| Crystal | Space group | Case | Theory | Remark | Defect formation energy at mid-gap under the most favorable growth conditions [eV] |
|---|---|---|---|---|---|
| Zn6VO4(PO4)3 | P1, triclinic | Ti_V defect | an ML model of the study of a defect (r2SCAN, against HSE06's band edges) | further charges may be stable | 1.47 |